Estimates, from a fitted model

For each compound: ML-estimated electron effective mass [m₀]; ML-estimated band-gap energy [electron-volts]; ML-estimated Debye temperature θ_D [K]; ML-estimated compression modulus [GPa]
Ca₀.₀₈₇Gd₁.₁Cu₁.₃₆₃Sn₀.₄₅O₄ [Fd-3m, #227] | 2.04 2.00 456 162
CaRuSi₂O₇ [C2, #5] | 13.1 2.03 529 110
dysprosium bismuth gallium bromide DyBiGaBr₉ | 0.93 2.89 127 15.0
LuSeI | 0.75 3.04 152 24.3
sodium aluminum arsenide Na₃Al₂As₃ | 0.396 1.58 267 34.4
Cd1.45In1.08Sc0.02Sn0.45O4 | 0.198 2.91 365 159
SbF | 0.369 1.66 178 25.1
Y₂MnGeO₆ | 0.65 3.42 491 164
Ba₅C₂N₆ | 1.16 2.75 219 54
AlInSb2 | 0.070 1.09 244 52
indium iron copper oxide InFeCu₂O₅ | 3.89 1.68 434 163
TeSbF | 0.300 1.31 161 27.0
terbium gallium nickel oxide TbGaNiO₄ | 0.468 3.48 471 164
zinc bismuth selenide ZnBi₂Se₄ | 0.193 0.79 176 37.7
Sn₀.₁₂SePb₀.₈₈ | 0.0475 0.09 173 52
Co3BiRhO6 | 1.36 1.33 363 156
Fe₀.₉₂Co₀.₂₃In₁.₇Hf₀.₁₅O₄ | 0.347 2.35 417 168
Na₂MgGeS₄ | 0.61 3.57 301 33.9
Zn3CoSn3As7 | 0.165 0.70 268 65
lithium indium selenide LiIn₅Se₈ | 0.163 1.73 191 33.6
beryllium tin arsenide BeSnAs₂ [I-42d, #122] | 0.287 1.20 347 70
ReSbSBrCl₄ | 2.79 1.71 147 15.3
Al6P11Ga5 | 0.353 2.39 474 88
tin carbide SnC [P6₃mc, #186] | 0.158 1.64 457 136
Ga0.06Mg1.94Si | 0.383 0.86 553 55
NiS₀.₉Se₁.₁ [Pa-3, #205] | 1.69 0.25 343 85
rubidium niobium nitride Rb₇NbN₄ | 0.353 1.55 168 28.0
O0.0196RuS1.9404 | 0.407 1.38 546 193
Sb₂CdSn | 0.0188 0.09 197 47.9
GeSb | 0.199 0.63 218 40.8
aluminum scandium nitride Al₀.₉₆Sc₀.₀₄N | 0.386 5.94 917 199